- Mo4Co4V3 [#12], (201) slab: ML-r²SCAN surface energy 2.96 J/m²
- Ra7FeSi4O16 [P21212]: ML-r2SCAN+U (remark: without LO-TO splitting) highest zone-center phonon 974 cm⁻¹
- (MgO)0.574(TeO2)0.362(Ta2O5)0.064 glass: an ML model of a learned potential density 4.71 g/cm³
- amorphous Hf72Y20Ti8 oxide: ML-r2SCAN with HSE06's shift (remark: a learned potential made the glass; this method failed a lab check) estimated Tauc gap 4.52 eV